Estimated by a model fitted to DFT

[ML-r²SCAN+rVV10] P63/mmc TaS2(0001) on Fd-3m C(111) (remark: this method failed a lab check: work of separation): work of separation = 1.4 J/m²
[ML-r²SCAN+rVV10] film of Pm3̄m TiTc(100) on I4/mcm Mo₅Ge₃(100): work of separation = 4 J/m²
[ML-r²SCAN+rVV10] Ba(110) on TiSi2(010) (C54 structure) (remark: this method has passed no lab check, and failed one on pairs that react): work of separation = 2 J/m²
[ML-r²SCAN+rVV10] film of Pnma Ca₂Sn(100) on Fm3̄m PbSe(100): work of separation = 1 J/m²
[ML-r²SCAN+rVV10] film of Cmcm Pd₃S(001) on Fm3̄m ThN(100): work of separation = 3.1 J/m²
[ML-r²SCAN+rVV10] film of Pm3̄m ThRh₃(100) on I4/m Ga₂Te₅(121) (remark: this method failed a lab check: work of separation): work of separation = 3.1 J/m²
[ML-r²SCAN+rVV10] film of Pm3̄m ThRh₃(111) on Pmmn Cu₃Ge(001): work of separation = 3.2 J/m²
[ML-r²SCAN+rVV10] Mg(0001)/KBr(001) interface (remark: this method failed a lab check: a work of adhesion's change between two substrates): work of separation = 0.2 J/m²
[ML-r²SCAN+rVV10] C2/m NbAs2(20-1) on Cmc21 Cs2Se3(110) (remark: this method failed a lab check: work of separation): work of separation = 0.6 J/m²
[ML-r²SCAN+rVV10] film of I4₁md NbP(101) on Pm3̄m Ti₃AlC(110): work of separation = 4.6 J/m²
[ML-r²SCAN+rVV10] Fm-3m PtIn2(110) on Pm-3m VIr3(100): work of separation = 3.6 J/m²
[ML-r²SCAN+rVV10] P4/mmm FeNi(101) on P6/mmm TiB2(10-11): work of separation = 4.5 J/m²
[ML-r²SCAN+rVV10] V(110)/HfN(001) interface (remark: this method has passed no lab check, and failed one on pairs that react): work of separation = 3.6 J/m²
[ML-r²SCAN+rVV10] film of Fm3̄m Cu(111) on I4/mmm ZrAl₃(001): work of separation = 3.3 J/m²
[ML-r²SCAN+rVV10] film of Imma MgB₇(010) on Fddd SrN₆(011): work of separation = 1.9 J/m²
[ML-r²SCAN+rVV10] film of P4₂/mnm CrO₂(100) on Fm3̄m LiI(110) (remark: this method failed a lab check: work of separation): work of separation = 0.7 J/m²
[ML-r²SCAN+rVV10] film of I4/mcm Ta₂B(001) on P4/nmm BiOCl(001) (remark: this method failed a lab check: work of separation): work of separation = 0.9 J/m²
[ML-r²SCAN+rVV10] film of P6₃/mmc La(0001) on Pm3̄n Mo₃Si(110): work of separation = 3.3 J/m²
[ML-r²SCAN+rVV10] film of Fm3̄m LaSb(100) on Fm3̄m LiH(100) (remark: this method failed a lab check: work of separation): work of separation = 0.4 J/m²
[ML-r²SCAN+rVV10] film of Fm3̄m Rh(111) on P4₂/mnm ZnF₂(101) (remark: this method failed a lab check: work of separation): work of separation = 1 J/m²
[ML-r²SCAN+rVV10] film of Fm3̄m Cu(110) on R3̄m KTbS₂(101̄4) (remark: this method failed a lab check: work of separation): work of separation = 1.2 J/m²
[ML-r²SCAN+rVV10] Sn(100)/W₅Si₃(101) interface (remark: this method has passed no lab check, and failed one on pairs that react): work of separation = 2.1 J/m²
[ML-r²SCAN+rVV10] film of Fm3̄m Th(111) on I4₁22 CdAs₂(100) (remark: this method failed a lab check: work of separation): work of separation = 1.9 J/m²
[ML-r²SCAN+rVV10] CuPd(110)/PtSi(111) interface (remark: this method has passed no lab check, and failed one on pairs that react): work of separation = 3.2 J/m²